Estimated by a model fitted to DFT

| Compound | Functional | Remark | Interfacial work of separation [J/m^2] |
|---|---|---|---|
| L10 NbIr(100)/cubic InSb(110) junction | estimated r2SCAN+rVV10 | this method failed a lab check: work of separation | 2.55 |